Values estimated by a neural network for possibly hypothetical materials:

- amorphous Mg42Ti30Fe24Ni4: ML-r2SCAN (remark: a learned potential made the glass; the modulus is about 15% above a fully relaxed glass's) modulus of elasticity 67 GPa
- BiOI (R-3m), (0001) surface: ML-r²SCAN+D4 VBM depth below vacuum 6.33 eV
- GaN (11-20) (P6₃mc)/Pr₂O₃ (0001) (P-3m1) interface: ML-r²SCAN+rVV10 with HSE06 band edges (remark: 4f levels left out) hole barrier from the film into the substrate 1.12 eV
- TiO₂ (101) (P4₂/mnm)/4H SiC (10-10) interface: ML-r²SCAN+rVV10 (remark: this method failed a lab check) work of separation W_sep 2.11 J m⁻²
- amorphous Ge₂₂Se₆₁Te₁₇: ML-r²SCAN+rVV10 (remark: a learned potential made the glass) ρ 4.45 g/cc
- Fm-3m HfC(100) on P-62m CaAgP(10-10): ML-r²SCAN+rVV10 with HSE06 band edges (remark: this method failed a lab check) electron injection barrier 0.18 eV
- Ir₂SnSi₂ (P4/nmm), (112) surface: ML-r2SCAN workfunction 4.74 eV
- Sb₂Te₂S₂O₅ (Cc): ML-HSE06 predicted energy band gap 2.07 eV
- ZnSrSiO₄ (P6₃), (Si_Zn + Zn_Si) defect complex, charge: 0: ML-r2SCAN ΔE for site exchange of a nearby atom pair 2.17 eV
- NbHPoS (R3m): ML-r²SCAN+rVV10 effective mass of holes 0.63 mₑ
- Al₃Hf (Pm-3m): ML-PBEsol + spin-orbit coupling ρ(300 K) 8.1 micro-ohm cm
- K15Al2B3P10 (Ama2), (010) surface, from the bulk band edges: ML-r²SCAN+rVV10 VBM depth below vacuum 2.32 eV